{"compound": "amorphous Sb89Ti11 oxynitride with 35% N", "method": "ML-DFT-r2SCAN", "remark": "a learned potential made the glass", "estimated band gap Eg including band-tail states [eV]": 1.88}
{"compound": "melt-quenched amorphous Ga13Ge38S35Si14", "method": "ML-r2SCAN+D3", "remark": "a learned potential made the glass", "estimated electronic gap not counting tail states [eV]": 1.52}
{"compound": "melt-quenched amorphous SiO2-TiO2-Al2O3 (36.9 mol% TiO2 and 11.7 mol% Al2O3, balance SiO2)", "method": "ML-DFT-HSE06", "remark": "a learned potential made the glass", "estimated band gap Eg including band-tail states [eV]": 4.42}
{"compound": "melt-quenched amorphous Ga6Se81Si13", "method": "ML-DFT-HSE06", "remark": "a learned potential made the glass", "estimated electronic gap not counting tail states [eV]": 2.24}
{"compound": "melt-quenched amorphous Ge17Se15Te68", "method": "ML-DFT-HSE06", "remark": "a learned potential made the glass", "estimated electronic gap not counting tail states [eV]": 1.38}
{"compound": "melt-quenched amorphous Si0.75Al0.21La0.04OxNy (N/(N+O) = 0.05)", "method": "ML-DFT-HSE06", "remark": "a learned potential made the glass", "estimated band gap Eg including band-tail states [eV]": 5.23}
{"compound": "melt-quenched amorphous Ge30Sb16Se51Si3", "method": "ML-DFT-HSE06", "remark": "a learned potential made the glass", "estimated electronic gap not counting tail states [eV]": 1.77}
{"compound": "amorphous As24Si18Ga16Te31Se11", "method": "ML-DFT-HSE06", "remark": "a learned potential made the glass", "estimated electronic gap not counting tail states [eV]": 1.77}
{"compound": "melt-quenched amorphous Si0.55Ta0.28Y0.17OxNy (N/(N+O) = 0.2)", "method": "ML-DFT-HSE06", "remark": "a learned potential made the glass", "estimated band gap Eg including band-tail states [eV]": 3.95}
{"compound": "amorphous As56Al40Ti4 oxide", "method": "ML-DFT-HSE06", "remark": "a learned potential made the glass", "estimated band gap Eg including band-tail states [eV]": 4.68}
{"compound": "amorphous Si37Sc29Al18Y16 oxynitride with 26% N", "method": "ML-DFT-HSE06", "remark": "a learned potential made the glass", "estimated band gap Eg including band-tail states [eV]": 4.32}
{"compound": "melt-quenched amorphous Ga21Ge14Sb27Se38", "method": "ML-DFT-HSE06", "remark": "a learned potential made the glass", "estimated electronic gap not counting tail states [eV]": 1.66}
{"compound": "melt-quenched amorphous Y2O3/Al2O3-doped SiO2 (13.2 mol% Y2O3 and 6.6 mol% Al2O3)", "method": "ML-DFT-HSE06", "remark": "a learned potential made the glass", "estimated band gap Eg including band-tail states [eV]": 5.86}
{"compound": "amorphous Ga14Ge7Se79", "method": "ML-r2SCAN+D3", "remark": "a learned potential made the glass", "estimated electronic gap not counting tail states [eV]": 1.42}
{"compound": "melt-quenched amorphous Ge18Si5Te77", "method": "ML-DFT-HSE06", "remark": "a learned potential made the glass", "estimated electronic gap not counting tail states [eV]": 1.30}
{"compound": "amorphous Si96Al4 oxynitride with 18% N", "method": "ML-DFT-r2SCAN", "remark": "a learned potential made the glass", "estimated band gap Eg including band-tail states [eV]": 4.07}
{"compound": "melt-quenched amorphous Sb20Se72Si8", "method": "ML-DFT-HSE06", "remark": "a learned potential made the glass", "estimated electronic gap not counting tail states [eV]": 1.77}
{"compound": "melt-quenched amorphous Y2O3/TiO2-doped SiO2 (17.6 mol% Y2O3 and 3.5 mol% TiO2)", "method": "ML-DFT-r2SCAN", "remark": "a learned potential made the glass", "estimated band gap Eg including band-tail states [eV]": 3.89}
{"compound": "melt-quenched amorphous Sb37Se63", "method": "ML-DFT-HSE06", "remark": "a learned potential made the glass", "estimated electronic gap not counting tail states [eV]": 1.64}
{"compound": "melt-quenched amorphous Ga0.2Al0.1Se0.7", "method": "ML-DFT-HSE06", "remark": "a learned potential made the glass", "estimated electronic gap not counting tail states [eV]": 2.09}
{"compound": "melt-quenched amorphous As59S35Sb6", "method": "ML-r2SCAN+D3", "remark": "a learned potential made the glass", "estimated electronic gap not counting tail states [eV]": 1.57}
{"compound": "melt-quenched amorphous As24Ge7Se60Te9", "method": "ML-DFT-HSE06", "remark": "a learned potential made the glass", "estimated electronic gap not counting tail states [eV]": 2.10}
{"compound": "melt-quenched amorphous La2O3-SrO-SiO2 (37.1 mol% SrO and 20 mol% SiO2, balance La2O3)", "method": "ML-DFT-HSE06", "remark": "a learned potential made the glass", "estimated band gap Eg including band-tail states [eV]": 4.74}
{"compound": "amorphous Sb13Si10S77", "method": "ML-DFT-HSE06", "remark": "a learned potential made the glass", "estimated electronic gap not counting tail states [eV]": 2.55}
{"compound": "amorphous Ta64Sc19Sb17 oxide", "method": "ML-DFT-r2SCAN", "remark": "a learned potential made the glass", "estimated band gap Eg including band-tail states [eV]": 3.58}
{"compound": "amorphous Ge41Se46Te13", "method": "ML-DFT-HSE06", "remark": "a learned potential made the glass", "estimated electronic gap not counting tail states [eV]": 1.76}
{"compound": "melt-quenched amorphous Si0.71Sr0.29OxNy (N/(N+O) = 0.19)", "method": "ML-DFT-HSE06", "remark": "a learned potential made the glass", "estimated band gap Eg including band-tail states [eV]": 4.46}
{"compound": "melt-quenched amorphous Ga8Sb21Si6Te65", "method": "ML-r2SCAN+D3", "remark": "a learned potential made the glass", "estimated electronic gap not counting tail states [eV]": 1.06}
{"compound": "melt-quenched amorphous Si0.59La0.41OxNy (N/(N+O) = 0.24)", "method": "ML-DFT-HSE06", "remark": "a learned potential made the glass", "estimated band gap Eg including band-tail states [eV]": 4.47}
{"compound": "melt-quenched amorphous Si0.74Al0.22Ti0.04OxNy (N/(N+O) = 0.09)", "method": "ML-DFT-HSE06", "remark": "a learned potential made the glass", "estimated band gap Eg including band-tail states [eV]": 4.11}
{"compound": "amorphous Mg/Ti-doped SiO2 (13 cation % Mg and 8 cation % Ti)", "method": "ML-DFT-HSE06", "remark": "a learned potential made the glass", "estimated band gap Eg including band-tail states [eV]": 4.59}
{"compound": "melt-quenched amorphous SiO2-SrO-Al2O3 (33 mol% SrO and 13.6 mol% Al2O3, balance SiO2)", "method": "ML-DFT-HSE06", "remark": "a learned potential made the glass", "estimated band gap Eg including band-tail states [eV]": 5.41}